All values below are estimates from a machine-learned model of what the named method would give, not calculations or measurements. Some random noise has been added.

For a layer of Pt3Sn(111) on a substrate of rock salt-type TiC(001) with 9.3 atoms of O per square nanometre sandwiched between them (remark: this method has passed no lab check, and failed one on pairs that react), the ML-estimated r2SCAN+rVV10 relaxed adhesion energy (work per area to split the interface, minimized over which surface keeps the impurity) is about 0.3 J/m².
When an overlayer of Os(0001) on tetragonal zirconia-type ZrO2(101) with 8.8 atoms/nm² of N at the buried interface (remark: this method failed a lab check: a work of adhesion's change between two substrates) is treated with ML-estimated r2SCAN+rVV10, the impurity-modified work of separation is about 1.1 J/m².
Within ML-estimated r2SCAN, the work of separation (relaxed, with the impurity staying on whichever surface gives the lower energy) for an overlayer of Pt(111) on CaF2(111) (fluorite structure) with a sheet density of 1.0e15 H atoms per cm² at the buried interface (remark: not checked against measurements) comes to about 0.1 J/m2.
When a film of CuPd(110) on rutile-type GeO2(110) with 5.6 atoms/nm² of O at the interface (remark: not checked against measurements) is treated with ML-estimated r2SCAN, the interfacial work of separation is 0.80 J/m2.
Result for CrB-type TaB(111) coated with Al(111), with 6.1 atoms of F per square nanometre at the boundary (remark: this method has passed no lab check, and failed one on pairs that react), ML-estimated r2SCAN+rVV10 level, work of separation after relaxation: 2.1 J/m².
What does ML-estimated r2SCAN+rVV10 give for the relaxed work of separation (cost per unit area of detaching the film, with the impurity on the more favourable face) of Na(110) on SrF2(111) (fluorite structure) with S at an areal density of 2.8 nm^-2 trapped beneath the film (remark: this method failed a lab check: a work of adhesion's change between two substrates)? 0.47 J/m².
If ML-estimated r2SCAN is used for Pd(001) bonded to rock salt-type NbN(001) with H at 2/3 monolayer coverage in between (remark: not checked against measurements), the resulting relaxed separation work is 1.5 J/m2.
ML-estimated r2SCAN+rVV10 | the Mo(110)/TaN-ended ε-Fe2N-type Ta2N(10-11) stack with 1.1e15 Ti atoms per square centimetre between the layers (remark: this method has passed no lab check, and failed one on pairs that react) | work of separation after relaxation | 4.32 J/m2
What does ML-estimated r2SCAN give for the work of separation after relaxation of Sn(100) on Sc-ended aluminium diboride-type ScB2(0001) with 1.08 ML of Mg trapped beneath the film (remark: not checked against measurements)? 1.2 J/m².
For the work of separation (relaxed separated slabs minus the joined interface, per unit area, with the impurity on its preferred side) of Mg(0001)/NbC(001) (rock salt structure) with 12.7 O atoms per square nanometre between film and substrate (remark: not checked against measurements), ML-estimated r2SCAN yields 0.7 J/m².
This section concerns the W(110)-on-orthorhombic perovskite-type LaScO3(100) interface carrying S at 10.9 atoms per nm² (remark: not checked against measurements), whose relaxed separation energy per unit area in ML-estimated r2SCAN is about 0.12 J/m².
Note on the In(101)/Al-ended Ta2AlC(0001) (211 MAX structure) junction incorporating an amount of H equivalent to 0.60 ML (remark: this method has passed no lab check, and failed one on pairs that react): relaxed separation energy per unit area with ML-estimated r2SCAN+rVV10 is about 1.2 J/m².
For a layer of TiN(001) on a substrate of SrF2(110) (fluorite structure) with 9.2 S atoms per square nanometre sandwiched between them (remark: not checked against measurements), the work of adhesion (energy per area to part the interface into relaxed surfaces, leaving the impurity where the energy is lower) expected from ML-estimated r2SCAN is about 0.0 J/m².
For the Pd(111)/α-cristobalite-type SiO2(101) interface after the addition of 6.1e14 atoms/cm² of Cl (remark: this method failed a lab check: a work of adhesion's change between two substrates), the work of separation after relaxation at the ML-estimated r2SCAN+rVV10 level of theory is 0.3 J/m².
Next is C49-type TiSi2(010) coated with Bi(0001), with S at an areal density of 13.3 nm^-2 at the boundary (remark: not checked against measurements), where ML-estimated r2SCAN puts the interfacial work of separation (both surfaces relaxed, impurity retained by the one that binds it more strongly) at 0.1 J/m².
For a system consisting of Au(001) in contact with scheelite-type HfGeO4(001) across an interface containing 3.4e14 S atoms per square centimetre (remark: this method failed a lab check: a work of adhesion's change between two substrates), the ML-estimated r2SCAN+rVV10 work of separation (relaxed, with the impurity staying on whichever surface gives the lower energy) is 0.46 J/m².
